Surrogate-model predictions

Within estimated HSE06, Be on Hf's site next to Si on Hf's site in monoclinic HfO2 (space group P21/c) (remark: shallow levels aren't counted) is found to have a (4−/3−) charge transition level above the VBM of 5.43 eV.
Interstitial Co next to interstitial Na in alpha-Al2O3 (space group R-3c) was studied in ML-predicted HSE06 (remark: shallow levels aren't counted), where its (0/+) charge transition level above the VBM equals 6.49 eV.
Within ML-HSE06, a nearest-neighbor Ge_C–Ti_Si pair in 4H-SiC (remark: shallow levels aren't counted) is found to have a (0/+) charge transition level above the VBM of 0.56 eV.